Estimates for ideal, clean interfaces

Task: estimate the surrogate r2SCAN+rVV10 result for ScRh$_3$(100) on a strontium hydride chloride (001) substrate (remark: this method failed a lab check: work of separation).
Answer: ideal work of separation 0.83 J m-2

Q: What does surrogate r2SCAN+rVV10 give for lanthanum dihydride (111) on a copper germanium selenide (010) substrate (remark: this method failed a lab check: work of separation)?
A: The ideal work of separation is 1.85 J m-2.

Q: What does surrogate r2SCAN+rVV10 give for NbIr(101) on a BeO$_2$H$_2$(101) substrate (remark: this method failed a lab check: work of separation)?
A: The ideal work of separation is 1.05 J m-2.

Q: What does surrogate r2SCAN+rVV10 give for lithium orthotantalate (001) on a VFeSb(100) substrate?
A: The ideal work of separation is 1.22 J m-2.

Task: estimate the surrogate r2SCAN+rVV10 result for palladium(110) on a TbZn(110) substrate.
Answer: ideal work of separation 4.19 J m-2

Q: What does surrogate r2SCAN+rVV10 give for iron palladium (001) on a monoclinic molybdenum dioxide (010) substrate?
A: The ideal work of separation is 3.41 J m-2.

Q: What does surrogate r2SCAN+rVV10 give for tin dioxide (110) on a magnesium germanide (110) substrate?
A: The ideal work of separation is 1.68 J m-2.

Q: What does surrogate r2SCAN+rVV10 give for terbium oxytelluride (103) on a Bi$_2$Te$_2$Se(0001) substrate?
A: The ideal work of separation is 0.38 J m-2.

Task: estimate the surrogate r2SCAN+rVV10 result for titanium disilicide (111) [Fddd] on an aluminum(100) substrate.
Answer: ideal work of separation 1.91 J m-2

Q: What does surrogate r2SCAN+rVV10 give for vanadium aluminum carbide (10$\bar{1}$0) on a GaO$_2$H(100) substrate (remark: this method failed a lab check: work of separation)?
A: The ideal work of separation is 1.03 J m-2.

Q: What does surrogate r2SCAN+rVV10 give for hexagonal carbon(0001) on a TbZn(100) substrate?
A: The ideal work of separation is 1.49 J m-2.

Task: estimate the surrogate r2SCAN+rVV10 result for Pm-3m Pd3Sn(100) on Pm-3m ZrRh3(111).
Answer: ideal work of separation 3.84 J m-2